Surrogate-model predictions

zinc-blende SiGe (space group F-43m), Cu atom at an interstitial site beside Bi substituting for Si, an ordered alloy
functional: ML-predicted HSE06
binding energy with the Fermi level at mid-gap: -0.2 eV

monoclinic HfO2 (space group P21/c), nearest-neighbour pair of interstitial H and an extra K atom between lattice sites
functional: ML-estimated HSE06
remark: shallow levels aren't counted
transition level for +2/0 relative to the VBM: 3.74 eV

4H-SiC, B on C's site next to interstitial Ni
functional: estimated HSE06
binding energy (positive if they attract) (B_C(-1) + Ni_i(+1) → B_C–Ni_i(0)): 1.26 eV

alpha-quartz silica (space group P3₂21), complex of a missing oxygen atom and vanadium at an interstitial site
functional: estimated HSE06
binding energy of the complex for (v_O–vanadiumᵢ)²⁺ from v_O⁰ + vanadiumᵢ²⁺ (isolated defects minus complex): 0.79 eV

α-Al2O3, S on the O site paired with an O atom at an interstitial site
functional: ML-predicted HSE06
binding energy (positive if they attract) (between neutral defects): 0.92 eV

wurtzite GaN, nearest-neighbor pair of a Be atom at an interstitial site and Ta substituting for Ga
functional: ML-estimated HSE06
remark: shallow levels aren't counted
location of ε(+1/0) above the valence band edge: 3.19 eV

monoclinic ZrO2 (space group P21/c), As_Zr-O_Zr pair
functional: estimated HSE06
remark: shallow levels aren't counted
transition level above valence band (-3/-5): 4.44 eV

bixbyite In2O3, Y_In-C_i complex
functional: surrogate HSE06
binding energy with pair and constituents neutral: 0.25 eV